# Estimates from a network trained on simulations for materials that may not exist (not simulated directly)

Compound  Symmetry  Case  Method  Remark  Result
Sc-Ni-Al compound Sc6Ni5Al  Cmmm  -  ML-r2SCAN  -  density of states at the Fermi level 0.66 per eV per atom
Ti-Co-Bi compound TiCoBi2  P-3m1  -  ML-r2SCAN  -  interband contribution to ε2 at 1.5 eV 26
Zn2SnGeAs4  I-4  (100) surface, from the bulk band edges  ML-HSE06  -  CBM depth below vacuum 4.4 eV
Au-Zr-In compound Au2ZrIn  P4/mmm  -  ML-r2SCAN  -  resistivity scaling figure of merit ρλ for the best axis 11 ×10⁻¹⁶ Ω m²
Mo2Si4O11  P-1  -  ML-r2SCAN+U and HSE06  -  highest polar longitudinal optical phonon frequency 1231 cm-1
hafnium tantalum telluride (HfTaTe4)  C2/m  -  ML-r2SCAN+rVV10  -  luminous transmittance of a 10 nm thick film 57 %
lanthanum cobalt boride (LaCo3B2)  P6/mmm  -  ML-r2SCAN  -  net magnetization 0.00 μB/atom
Ba4OBr6  P63mc  -  ML-r2SCAN+rVV10 and r2SCAN  -  maximum d33 over all directions 9 pC/N
hafnium cobalt silicide (Hf2Co2Si3)  Cmcm  -  ML-r2SCAN  -  ratio of bulk modulus to shear modulus 1.6
Ni-Co-Cd compound Ni5CoCd2  P-4m2  -  ML-revTPSS  -  magnetisation μ0M 0.40 T
sodium strontium hafnium oxide (Na2SrHfO4)  P2/m  -  ML-r2SCAN shifted to the HSE06 gap  -  energy at which direct absorption first reaches 1 per micrometre 5.4 eV
Si22H20CoN6O10  P-1  -  ML-r2SCAN+rVV10 shifted to the HSE06 gap  -  Abbe no. 36
BaSiTeO6  R3  -  ML-r2SCAN  -  bulk modulus B 103 GPa
LiIn2GaAg2Cl12  P21/c  -  ML-r2SCAN  -  net magnetization 0.00 μB/atom
PuTi6Ag3Ir  P4/mmm  -  ML-r2SCAN  -  density of states at the Fermi level 0.8 per eV per atom
cesium thorium rhenium nitride (CsThReN4)  P21/m  -  ML-r2SCAN  -  energy of the next conduction band above the lowest one 0.3 eV
yttrium scandium gallium germanide (Y3Sc3Ga2Ge6)  C2/m  -  ML-r2SCAN  -  R at the reflectance dip 47 %
Ca/c-BN(001) contact  -  -  ML-r2SCAN with HSE06 band edges  this method failed a lab check  p-SBH 2.7 eV
Zr-Ni-Ga compound Zr4NiGa3  Pmm2  -  ML-r2SCAN  -  cohesion energy 5.1 eV per atom
Cd3ZnS4  Pmn21  -  ML-r2SCAN+rVV10 and r2SCAN  -  integrated intensity of the strongest infrared absorption band 558 km/mol
Cu2SnBi2  Cmc21  -  ML-r2SCAN+rVV10  -  F_vib(600 K) -243 meV per atom
thallium indium fluoride (Tl2In3F5)  C2/m  -  ML-HSE06  -  predicted minimum vertical band gap in the presence of SOC 1.8 eV
Ca4(O2)F6  Cmmm  -  ML-r2SCAN+rVV10 shifted to the HSE06 gap  -  refractive index n (λ = 589 nm) 1.5
H14Se15N3O3F3  P21  -  ML-r2SCAN + SOC  -  conduction-band spin-splitting coefficient α 0.120 eV Å
Mo2Pb4S7(TiS4)4  P-1  -  ML-r2SCAN+U and HSE06  -  integrated intensity of the strongest infrared absorption band 1371 km/mol
Ta-Ni-Pt-Pd compound TaNiPtPd  Pmmm  -  ML-r2SCAN  -  absorption cross section per unit volume of a small sphere in water from 700 to 1350 nm 3.3 μm²/μm³
Sc-Ir-Pt-In compound Sc4Ir2PtIn  R-3m  -  ML-r2SCAN  -  largest principal plasma frequency 4.4 eV
Ca-Pd-Al compound Ca2Pd2Al  Fdd2  -  ML-r2SCAN  -  cohesion energy 3.9 eV per atom
Na2SrGeCl6  R3  -  ML-r2SCAN+rVV10 shifted to the HSE06 gap  -  energy at which direct absorption first reaches 10 per micrometre 5.0 eV
Cr-Cu-Co compound Cr3Cu2Co  P4/mmm  -  ML-r2SCAN  -  resistivity–mean free path product along the worst axis 27 ×10⁻¹⁶ Ω m²
Ba6LaIn(BO3)6  R-3  -  ML-HSE06  -  predicted lowest direct bandgap 6.0 eV
ordered NaSi0.5Ge0.5Te2  Pnma  -  ML-r2SCAN shifted to the HSE06 gap  -  predicted energy difference ΔE (absorption onset minus band gap) 0.18 eV